ML-r2SCAN+rVV10 predicts that F-43m ZnTe(111)B/R-3c Al2O3(01-12) (remark: this method failed a lab check) has a work of separation of 0.70 J/m².